Crystal	Space group	Case	Theory	Remark	Formation energy with Fermi level in mid gap [eV]
tetragonal Ca2 Mg1 N2	I4/mmm	N antisite on the Mg site, under the most favorable growth conditions for the defect	ML-r²SCAN with HSE06 band edges	further charges may be stable	2.8